Estimates, from a fitted model

Here we consider B2Co, which has an ML-estimated shear wave velocity of 4.89 mm/μs.
Here we consider SiC₁.₀₁₇Al₀.₀₀₃₇Co₀.₀₁₁₂, which has an ML-estimated shear wave velocity of 7.7 mm/μs.